Properties predicted by machine learning for materials that may not exist:

PdBi<sub>2</sub>/PdSe<sub>2</sub> monolayer junction
functional: ML-r2SCAN+rVV10 with HSE06 band edges
remark: this method failed a lab check
Φ<sub>Bn</sub>: 0.62 eV

Ta3Rh on amorphous HfO2
functional: ML-DFT-r2SCAN
remark: a learned potential made the glass
unrelaxed W<sub>ad</sub>: 3.20 J m-2

CuMnNbS<sub>4</sub>(010) surface in Imma
functional: ML-DFT-r2SCAN
surface formation energy: 0.46 J m-2

Lu<sub>2</sub>MgSiO<sub>6</sub> in P2<sub>1</sub>/c
functional: ML-DFT-HSE06
clamped-ion dielectric permittivity ε(∞): 3.64